Surrogate-model predictions

| formula | functional | remark | ideal work of separation [J m⁻²] |
|---|---|---|---|
| LaPt₂(110) (Fd3̄m)/zinc germanium phosphide (110) (I4̄2d) interface | surrogate r²SCAN+rVV10 | this method failed a lab check: work of separation | 2.28 |
| molybdenum disilicide (110) (I4/mmm)/lanthanum yttrium oxide (110) (Pnma) interface | surrogate r²SCAN+rVV10 | this method failed a lab check: work of separation | 1.38 |
| Pm-3m NbRh3(110) on Pm-3m VIr3(100) | surrogate r²SCAN+rVV10 | - | 5.51 |
| BiGaO₃(100) (Pcca)/distrontium silicide (100) (Pnma) interface | surrogate r²SCAN+rVV10 | - | 1.59 |
| PtSn(101̄1) (P6₃/mmc)/lanthanum oxide (011̄1) (P3̄m1) interface | surrogate r²SCAN+rVV10 | this method failed a lab check: work of separation | 1.11 |
| CoPt(100) (P4/mmm)/ditungsten boride (001) (I4/mcm) interface | surrogate r²SCAN+rVV10 | - | 5.56 |
| Pnma IrSi(011) on I4/mmm HfH2(101) | surrogate r²SCAN+rVV10 | - | 3.15 |
| ditantalum boride (211) (I4/mcm)/lithium chloride (100) (Fm3̄m) interface | surrogate r²SCAN+rVV10 | this method failed a lab check: work of separation | 0.6 |
| gold(III) oxide (010) (Fdd2)/titanium dioxide (101) (I4₁/amd) interface | surrogate r²SCAN+rVV10 | - | 2.28 |
| boron arsenide (110) (F4̄3m)/RbTmS₂(101̄4) (R3̄m) interface | surrogate r²SCAN+rVV10 | - | 0.51 |
| iron platinum (100) (P4/mmm)/copper gallium diselenide (110) (I4̄2d) interface | surrogate r²SCAN+rVV10 | this method failed a lab check: work of separation | 1.72 |
| Pb(001) on Ta2C(01−12) (anti-CdI2 structure) | surrogate r²SCAN+rVV10 | this method has passed no lab check, and failed one on pairs that react | 2.2 |
| nickel diantimonide (010) (Pnnm)/KHoS₂(0001) (R3̄m) interface | surrogate r²SCAN+rVV10 | this method failed a lab check: work of separation | 0.28 |
| platinum(001)/spinel-type zinc aluminate (001) | surrogate r²SCAN+rVV10 | this method failed a lab check: a work of adhesion's change between two substrates | 1.56 |
| TmMg(110) (Pm3̄m)/lutetium(0001) (P6₃/mmc) interface | surrogate r²SCAN+rVV10 | - | 2.39 |
| cobalt monoboride (001) (Pnma)/scandium dodecaboride (100) (Fm3̄m) interface | surrogate r²SCAN+rVV10 | - | 4.24 |